Hg₆Nb₂NiTl₂Zn₃ in C2/m, (101)-oriented surface
functional: ML-r²SCAN
adsorption energy of H by r2SCAN: -0.4 eV

Ca₃In₄Pd₄ in Immm
functional: ML-r²SCAN
bulk modulus: 73 GPa

Sr₂AlTaO₆ (strontium aluminum tantalate) in I4/m
functional: ML-r²SCAN+U
hole mass: 1.8 m_e

BeCl2 in I41/acd, (101) surface
functional: ML-r²SCAN+rVV10
ionization energy: 8.0 eV

Rh₃Te₂/Ge (100) interface
functional: ML-r²SCAN
interface energy: 0.2 J/m²

amorphous Si₂₃.₃B₈.₈Al₃.₂O₆₄.₇
functional: ML-r²SCAN+rVV10
remark: a learned potential made the glass
density: 2.1 g/cm³

FeGeO3(OH) in Cc, (110) surface
functional: ML-r²SCAN
surface energy: 0.9 J/m²

Zr3SiO8 in I-42m, O vacancy
functional: ML-r²SCAN with HSE06 band edges
remark: further charges may be stable
transition level above valence band (0/-1): 5.1 eV